# Properties predicted by machine learning for known or invented materials

Within ML-DFT (r2SCAN), Ga2Si7 (#164) is found to have a formation energy per atom of 0.07 eV per atom. Within ML-HSE06+D3, LiCdBN2 (I-4m2) is found to have an estimated electronic band gap of 2.44 eV. Within ML-r²SCAN+rVV10 with HSE06 band edges, I4/mmm TiGa3(112) on Fm-3m GeTe(100) (remark: this method failed a lab check) is found to have an n-SBH of 0.30 eV. Within ML-DFT (r2SCAN), KRbCl2 (P-1) is found to have a r2SCAN high-frequency relative permittivity of 2.28.